Estimates from a network trained on simulations for known or invented materials (not simulated directly):

[ML-r2SCAN meta-GGA] CoMg₇C₁₆O₄₈ (P1̄), (100) slab: ionization potential = 7.69 eV
[ML-r2SCAN meta-GGA] Li2MgGeTe4 (I-42m), (101) surface: ionization potential = 5.34 eV
[ML-r2SCAN+rVV10] BeLa₂O₄ (beryllium lanthanum oxide) (Pnma), (010) slab: ionization potential = 4.99 eV
[ML-r2SCAN+rVV10] ordered Sn₀.₂Si₀.₈C (P6₃mc), (101̄0) slab: ionization potential = 5.23 eV
[ML-r2SCAN meta-GGA] barium pyroborate (P2₁/c), (101) slab: ionization potential = 4.46 eV
[ML-r2SCAN meta-GGA] ordered Rb₀.₅K₀.₅SnBi (P3m1), (0001) slab: ionization potential = 1.71 eV
[ML-r2SCAN meta-GGA] strontium carbide (C2/c), (101̄) slab: ionization potential = 4.93 eV
[ML-r2SCAN meta-GGA] Ge₂B₃H₆ (R3̄c), (011̄2) slab: ionization potential = 6.32 eV